Machine-learning estimates, not calculations

The Nb_Hf substitutional defect directly beside Zr on the Hf sublattice in monoclinic HfO2 (P21/c) was studied in ML-estimated HSE06, where its binding energy (positive if they attract) (between neutral defects) equals 0 eV. Within ML-estimated HSE06, a vacant O site paired with a single Sb atom replacing Ga at nearest-neighbour distance in β-Ga2O3 (C2/m) is found to have a binding energy (positive if they attract) (Fermi level at the conduction band's bottom) of 1.06 eV.